Rough figures, taken from calculations and perturbed at random

- bulk 2H-WS2, nearest-neighbour pair of a single C atom replacing S and C occupying one S site: approximate HSE06 binding energy associated with C_S(-1) + C_S(0) → C_S–C_S(-1) 0.48 eV
- c-BN, nearest-neighbor pair of a nitrogen vacancy and beryllium in place of one boron atom: approximate HSE06 (remark: v_N can rearrange into a lower defect) binding energy (positive if they attract) (Be_B(-1) + v_N(0) → Be_B–v_N(-1)) 0.99 eV
- rock-salt MgO, Ti on Mg's site next to interstitial H: approximate HSE06 binding energy (positive if they attract) (Fermi level at mid-gap) -0.45 eV
- diamond cubic Si (Fd-3m), Ga on Si's site next to N on Si's site: approximate HSE06 charge-conserving binding energy for Ga_Si(-1) + N_Si(+1) → Ga_Si–N_Si(0) 1.39 eV